# Machine-learning estimates for known or invented materials

Sr2CuGa3 [Fmmm] was studied in ML-r2SCAN, where its imaginary part of the interband dielectric function at 1.25 eV equals 23.4.

Within ML-r2SCAN, Mo4Cu2C [Fd-3m] is found to have an imaginary part of the interband dielectric function at 0.75 eV of 70.

Within ML-r2SCAN+rVV10 and r2SCAN, GeB2 [I-42d] is found to have a highest e31,f under substrate clamping of 0.229 C m⁻².

A (001) slab of CaZn4Sn3F16 [C2] (from the bulk band edges) was studied in ML-r2SCAN, where its CBM depth below vacuum equals 2.38 eV.